Values estimated by a neural network

ordered Mg0.5Hg0.5CoSe2 (space group I-42m) / ML-r2SCAN+rVV10 and r2SCAN / longitudinal e_max: 0.2 C m⁻²
La8PtIn2 (space group C2/m) / ML-r2SCAN meta-GGA / Debye temperature θD from the average phonon frequency: 150 K
Hf2TeO6 (space group P-1) / ML-r2SCAN meta-GGA / atomization energy per atom: 6.4 eV/atom
Ba2AlNbS6 (space group R-3m) / ML-r2SCAN shifted to the HSE06 gap + SOC / direct-transition absorption coefficient α(589 nm): 25 per μm
Mg3MnH7 (space group P63/mmc) / ML-r2SCAN shifted to the HSE06 gap / νd: 23
GaO2 (space group Pmn21) / ML-r2SCAN+rVV10 / vibrational free energy at 50 K: 75 meV atom⁻¹
KLiHfF6 (space group P-31c) / ML-r2SCAN meta-GGA / in-plane electron effective mass m*ab: 0.7 m0
C4H12N6O3 (space group P-1) / ML-r2SCAN+rVV10 / bandgap pressure coefficient αP: -82 meV/GPa
Li5Sc6Tl2Ga3S17 (space group Pnma) / ML-HSE06 hybrid DFT / predicted fundamental gap including spin–orbit effects: 2.6 eV
CaAgBiTe3 (space group P21/m) / ML-r2SCAN+rVV10 / ωLO,max at Γ: 184 cm^-1
Na10CaSn12 (space group I-43m) / ML-r2SCAN+rVV10 / energy spacing of the two uppermost valence bands: 0.00 eV
GaAl4N5 (space group Pbam), at 300 K / ML-r2SCAN meta-GGA / percentage contribution of tunneling to thermal conductivity: 1
Ca3BiAs4 (space group Immm), neutral Bi vacancy (VBi) / ML-r2SCAN+rVV10 / total magnetic moment difference (cell with one vacancy minus perfect cell): 0.00 Bohr magnetons
TaMnRhPt (space group Pmmm) / ML-r2SCAN meta-GGA / bulk modulus (K): 219 GPa
NbFeGe (space group Pnma) / ML-r2SCAN meta-GGA / highest phonon frequency ω_max: 307 cm^-1
HfRhBi5 (space group P4/mmm) / ML-r2SCAN meta-GGA / product of resistivity and mean free path: 17 ×10⁻¹⁶ Ω m²